Please note that all values here are machine-learned estimates of the indicated method's results, not actual calculations or measurements. Some random noise has been added.

Result for the Ge-on-Si substitution and Ta at an interstitial site on neighbouring sites in silicon, ML-estimated HSE06 level, pair binding strength (energy by which the neutral pair lies below its separate neutral constituents): -0.1 eV.
The value we adopt for the ML-estimated HSE06 sequential binding energy (energy with which the preformed neutral cluster holds one further neutral interstitial) of the vacancy-dopant cluster N2V in Ge with an interstitial Cr atom attached is 3.6 eV.
For the overall binding energy of the Al2S2V cluster in germanium (remark: all defects neutral), ML-estimated HSE06 yields 5.3 eV.
For the B_i defect adjacent to one Ba atom in place of a host Ge atom in SiGe, ordered as zinc blende (the real alloy is random), the ML-estimated HSE06 pair binding energy (energy of the isolated neutral defects minus that of the neutral pair) is about 3.6 eV.
Turning to a complex of one vacancy and four Mg on adjoining lattice sites in Ge (Fd-3m) with an interstitial Zr atom attached (remark: all defects neutral), the ML-estimated HSE06 stepwise interstitial binding energy amounts to 2.1 eV.
For an extra Nb atom between lattice sites with a single O interstitial as its nearest neighbour in Si, the ML-estimated HSE06 pair binding energy (energy of the isolated neutral defects minus that of the neutral pair) is 0.5 eV.
We consider one Ta atom in an interstitial position held at the Sb3V complex in Si (Fd-3m), for which the ML-estimated HSE06 trap binding energy (last interstitial only, all species neutral, positive if trapped) is 1.77 eV.
We consider the nearest-neighbour pair of Mg at a site normally held by Si and interstitial O in SiGe, ordered as zinc blende (the real alloy is random), for which the ML-estimated HSE06 pair stabilization energy (energy saved by combining two neutral defects into a neutral complex) is 0.4 eV.
Based on ML-estimated HSE06, the binding energy for the 1NN complex of Ge at a site normally held by Si with a single Pd atom replacing Si in silicon (remark: all defects neutral) is estimated at -0.02 eV.
Going by ML-estimated HSE06, the neutral-state binding energy for one Sb atom in place of a host Si atom with an interstitial C atom as its nearest neighbour in SiGe (F-43m) should be 0.9 eV.
